{"compound": "YSc(AsO4)2", "space_group": "I-4m2", "method": "ML-DFT (r2SCAN)", "electron polaron effective mass [m₀]": 0.88}